ML-r2SCAN meta-GGA predicts that CaMgSi2Bi4O12 (space group C2, No. 5) has a predicted band gap of 3.25 eV. ML-r2SCAN meta-GGA gives Ca2Mn3Ga6Ir6Pd (space group P4/nmm, No. 129) a predicted band gap of 0.00 eV. ML-BEEF-vdW predicts that NdScNi (space group Pnma) (remark: 4f levels left out) has a predicted band gap of 0.00 eV. ML-r2SCAN+rVV10 gives CsScP2Se4S3 (space group C2, No. 5) a predicted band gap of 1.88 eV. ML-r2SCAN meta-GGA predicts that Ba3SrO3 (space group Pm-3m) has a predicted band gap of 0.00 eV. ML-r2SCAN meta-GGA predicts that intermetallic LaMnCr (space group P4/nmm, No. 129) has a predicted band gap of 0.00 eV. ML-r2SCAN+rVV10 gives BiClF8 (space group P-1) a predicted band gap of 3.19 eV. ML-r2SCAN meta-GGA predicts that SrZr(PO4)2 (space group P-1, No. 2) has a predicted band gap of 4.77 eV. ML-r2SCAN meta-GGA gives CoIrGe4 (cobalt iridium germanide) (space group Pmmm, No. 47) a predicted band gap of 0.00 eV. ML-r2SCAN+rVV10 gives CsPt2S3 (cesium platinum sulfide) (space group R-3m, No. 166) a predicted band gap of 1.49 eV. ML-r2SCAN meta-GGA gives RbMg6AlSi3O13(OH)F (space group P-1, No. 2) a predicted band gap of 5.16 eV. ML-r2SCAN+rVV10 gives K9Si2Po9Ge (space group Cm, No. 8) a predicted band gap of 0.37 eV. ML-r2SCAN meta-GGA predicts that intermetallic Zr6MoIr5 (space group Cmmm, No. 65) has a predicted band gap of 0.00 eV. ML-r2SCAN meta-GGA gives intermetallic La4In16CoRu (space group P-1, No. 2) a predicted band gap of 0.00 eV. ML-r2SCAN+rVV10 gives Nd2HgS4 (neodymium mercury sulfide) (space group Fd-3m, No. 227) (remark: 4f levels left out) a predicted band gap of 0.58 eV. ML-r2SCAN meta-GGA predicts that SrLaGa2Ge (space group Imm2) has a predicted band gap of 0.00 eV. ML-r2SCAN meta-GGA gives RbCsOsF6 (rubidium cesium osmium fluoride) (space group P312, No. 149) a predicted band gap of 0.72 eV. ML-r2SCAN meta-GGA predicts that Gd2H4Te (space group C2/m) has a predicted band gap of 1.56 eV. ML-r2SCAN meta-GGA gives intermetallic PdIrY3 (space group Cmc21, No. 36) a predicted band gap of 0.00 eV. ML-r2SCAN+rVV10 predicts that Ag3Au3Nb2S8 (silver gold niobium sulfide) (space group R3m, No. 160) has a predicted band gap of 1.69 eV. ML-r2SCAN+rVV10 gives MnGe2F6 (space group P-1, No. 2) a predicted band gap of 3.61 eV. ML-r2SCAN meta-GGA gives high carnegieite (NaAlSiO4) a predicted band gap of 5.25 eV. ML-r2SCAN meta-GGA predicts that intermetallic Mg5Ag4Au (space group P4/mmm, No. 123) has a predicted band gap of 0.00 eV. ML-r2SCAN meta-GGA predicts that Nb3AlB2 (niobium aluminum boride) (space group P63/mmc, No. 194) has a predicted band gap of 0.00 eV.